# Approximate values from a learned model for known or invented materials (not calculations)

With ML-HSE06, we obtain for orthorhombic LiInSiTe4 (space group P2221, orthorhombic) an optical dielectric constant of 7.0.

Calculations on triclinic Sc3I8·2H2O (space group P-1, triclinic) with ML-r2SCAN+U and HSE06 yield an optical dielectric constant of 4.1.

Calculations on Mg3TaOAs3 (space group R3m) with ML-r2SCAN yield an optical dielectric constant of 10.

Calculations on UO2Br2 (space group Pnma) with ML-r2SCAN yield an optical dielectric constant of 4.3.

With ML-r2SCAN, we obtain for LiAlGe2P4 (space group Pc) a r2SCAN high-frequency relative permittivity of 9.

With ML-r2SCAN, we obtain for monoclinic Na5Ca3CuP4 (space group C2, monoclinic) a r2SCAN high-frequency relative permittivity of 6.9.

With ML-r2SCAN, we obtain for monoclinic SrInGaBiAs (space group P21, monoclinic) an optical dielectric constant of 16.

Calculations on AgCd2GaS4 (space group I-42m) with ML-r2SCAN yield a r2SCAN high-frequency relative permittivity of 5.8.

With ML-r2SCAN, we obtain for monoclinic Cd2Ti3O8 (space group C2/m, monoclinic) a r2SCAN high-frequency relative permittivity of 5.1.

Calculations on W(RuF4)F (space group C2/c) with ML-HSE06 yield an optical dielectric constant of 3.2.

With ML-r2SCAN, we obtain for orthorhombic Li3MgTiNb3Se4S24 (space group Pmm2, orthorhombic) an optical dielectric constant of 6.2.

With ML-r2SCAN, we obtain for Rb2NaGdF6 (space group Fm-3m) an optical dielectric constant of 2.1.

Calculations on monoclinic Ra2Gd4Ti3Ge6F40 (space group C2/c, monoclinic) with ML-HSE06 yield an optical dielectric constant of 2.5.

With ML-r2SCAN, we obtain for tetragonal Sr2Nb2O7 (space group I-4m2, tetragonal) a r2SCAN high-frequency relative permittivity of 4.5.

With ML-r2SCAN and r2SCAN+rVV10, we obtain for MgGa2O3Se (space group P1) an optical dielectric constant of 4.1.

With ML-HSE06, we obtain for rhombohedral KYO2 (space group R-3m, rhombohedral) an optical dielectric constant of 3.2.